A fitted model's guesses for possibly hypothetical materials (not first-principles results)

Q: What does ML-r²SCAN+rVV10 give for (Al2O3)0.71(La2O3)0.29 glass (remark: a learned potential made the glass)?
A: The density is 4.28 g/cm³.

Task: estimate the ML-r²SCAN+rVV10 result for amorphous Ba11Se78S11 (remark: a learned potential made the glass).
Answer: density 4.32 g/cm³

Q: What does ML-r²SCAN+rVV10 give for amorphous Sn86Ge14 oxide (remark: a learned potential made the glass)?
A: The density is 6.28 g/cm³.

Q: What does ML-r2SCAN meta-GGA give for amorphous Fe79B11Nb10 (remark: a learned potential made the glass)?
A: The density is 7.66 g/cm³.

Q: What does ML-r²SCAN+rVV10 give for W12Ge47Se41 glass (at.%) (remark: a learned potential made the glass)?
A: The density is 5.64 g/cm³.

Q: What does ML-r²SCAN+rVV10 give for (B2O3)0.378(Y2O3)0.303(SiO2)0.319 glass (remark: a learned potential made the glass)?
A: The density is 3.52 g/cm³.

Q: What does ML-r2SCAN meta-GGA give for Ni62Nb9Si29 glass (at.%) (remark: a learned potential made the glass)?
A: The density is 7.58 g/cm³.

Task: estimate the ML-r²SCAN+rVV10 result for Si0.55Ca0.35Al0.1O0.938N0.441 glass (remark: a learned potential made the glass).
Answer: density 2.86 g/cm³

Q: What does ML-r²SCAN+rVV10 give for In28Ge21Se46S5 glass (at.%) (remark: a learned potential made the glass)?
A: The density is 5.30 g/cm³.

Task: estimate the ML-r²SCAN+rVV10 result for Si0.9Zr0.1O0.317N1.122 glass (remark: a learned potential made the glass).
Answer: density 3.24 g/cm³

Task: estimate the ML-r²SCAN+rVV10 result for Zr0.41Sr0.37Si0.17La0.05O0.145N0.973 glass (remark: a learned potential made the glass).
Answer: density 4.78 g/cm³

Task: estimate the ML-r2SCAN meta-GGA result for Fe61Ga34B5 glass (at.%) (remark: a learned potential made the glass).
Answer: density 7.63 g/cm³

Q: What does ML-r²SCAN+rVV10 give for (TiO2)0.883(In2O3)0.117 glass (remark: a learned potential made the glass)?
A: The density is 4.55 g/cm³.

Q: What does ML-r²SCAN+rVV10 give for (Nb2O5)0.336(TiO2)0.571(Sc2O3)0.071(Ta2O5)0.021 glass (remark: a learned potential made the glass)?
A: The density is 4.38 g/cm³.

Q: What does ML-r²SCAN+rVV10 give for (In2O3)0.586(Al2O3)0.216(ZnO)0.198 glass (remark: a learned potential made the glass)?
A: The density is 5.98 g/cm³.

Task: estimate the ML-r²SCAN+rVV10 result for amorphous Si70Sn30 oxide (remark: a learned potential made the glass).
Answer: density 3.33 g/cm³